Surrogate-model predictions

LaGa2(0001) [P6/mmm]/TiSi2(010) [Fddd] by surrogate r2SCAN+rVV10 → ideal work of separation 2.4 J m-2
Co2FeAl(111) [Fm-3m]/Bi2Se3(0001) [R-3m] by surrogate r2SCAN+rVV10 (remark: this method failed a lab check: work of separation) → ideal work of separation 1.75 J m-2